Estimated by a model fitted to DFT

monoclinic hafnium oxide, Mo–C defect pair (Mo<sub>Hf</sub>–C<sub>Hf</sub>)
functional: ML-HSE06 hybrid DFT
remark: shallow levels aren't counted
(+1/0) charge transition level above the VBM: 3.47 eV

m-zirconia, P–Ge defect pair (P<sub>O</sub>–Ge<sub>Zr</sub>)
functional: ML-HSE06 hybrid DFT
remark: shallow levels aren't counted
(-1/-3) charge transition level above the VBM: 4.42 eV

4H-silicon carbide in P6<sub>3</sub>mc, N–Se defect pair (N<sub>i</sub>–Se<sub>Si</sub>)
functional: estimated HSE06 hybrid DFT
remark: shallow levels aren't counted
(+1/0) charge transition level above the VBM: 2.5 eV

diamond cubic silicon, Cu–C defect pair (Cu<sub>i</sub>–C<sub>i</sub>)
functional: ML-predicted HSE06 hybrid DFT
remark: shallow levels aren't counted
(0/-1) charge transition level above the VBM: 0.8 eV

wurtzite gallium nitride, W–Br defect pair (W<sub>Ga</sub>–Br<sub>N</sub>)
functional: estimated HSE06 hybrid DFT
remark: shallow levels aren't counted
(+1/0) charge transition level above the VBM: 2.84 eV

w-aluminum nitride, Si–B defect pair (Si<sub>N</sub>–B<sub>Al</sub>)
functional: ML-predicted HSE06 hybrid DFT
remark: shallow levels aren't counted
(+3/+2) charge transition level above the VBM: 1.47 eV